{"compound": "Hf-terminated orthorhombic perovskite-structured SrHfO3(101) with a Tl(0001) overlayer", "method": "ML-r2SCAN+rVV10 with HSE06 band edges", "n-SBH [eV]": 2.36}
{"compound": "Au3Ga9Re2Ru4", "space_group": "Pm, No. 6", "method": "ML-r²SCAN", "plasma energy [eV]": 3.19}
{"compound": "CrP", "space_group": "P63/mmc, No. 194", "method": "ML-r²SCAN", "plasma energy [eV]": 2.47}
{"compound": "MgSnAs2", "space_group": "I-42d", "system": "O on As's site", "method": "ML-r2SCAN+rVV10 with HSE06 band edges", "remark": "further charges may be stable", "acceptor ionization energy (0/−) [eV]": 0.74}
{"compound": "AlMn6Rh8Si7Tc8V2", "space_group": "Fm-3m, No. 225", "method": "ML-r²SCAN", "estimated energy gap [eV]": 0.00}
{"compound": "O32PdZr15", "space_group": "P1, No. 1", "system": "neutral V(O), μ_O at the O-rich limit", "method": "ML-r²SCAN", "formation energy E_f [eV]": 2.23}
{"compound": "N2O2Pt", "space_group": "R-3m, No. 166", "system": "H(i)", "method": "ML-DD-RSH-CAM", "remark": "further charges may be stable", "acceptor ionization energy (0/−) [eV]": 3.56}
{"compound": "CMo3W2", "space_group": "P4132, No. 213", "system": "(1 0 0) facet", "method": "ML-r²SCAN", "WF [eV]": 4.26}
{"compound": "TeO2", "space_group": "C2", "system": "(100) surface, from the bulk band edges", "method": "ML-r²SCAN", "valence band maximum below the vacuum level [eV]": 6.26}
{"compound": "O12S3Sb2", "space_group": "P21/c, No. 14", "method": "ML-r²SCAN", "total (electronic + ionic) dielectric constant": 17.0}
{"compound": "Ba3EuO9Ta2", "space_group": "P63/mmc, No. 194", "system": "(0001) facet", "method": "ML-r²SCAN", "valence band maximum below the vacuum level [eV]": 1.41}
{"compound": "C13H17NO4S", "space_group": "Pm, No. 6", "method": "ML-r2SCAN+rVV10", "formation energy [eV atom⁻¹]": -0.25}
{"compound": "Bi3C8KSb3", "space_group": "Pc, No. 7", "system": "(1 0 0) facet", "method": "ML-r²SCAN", "WF [eV]": 3.46}
{"compound": "bilayer Bi2S3", "method": "ML-r2SCAN+rVV10", "remark": "this method failed a lab check", "energy per unit area required to separate the layers [J m-2]": 0.271}
{"compound": "AgIn5S4Te4", "space_group": "P-42m, No. 111", "system": "H(i), in the growth limit that most favours this defect", "method": "ML-r2SCAN+rVV10 with HSE06 band edges", "remark": "further charges may be stable", "energy of defect formation with the Fermi level at the gap centre [eV]": 0.87}
{"compound": "monolayer arsenene on PtTe", "method": "ML-r2SCAN+rVV10", "work of adhesion W_adh for rigid separation [J m-2]": 0.32}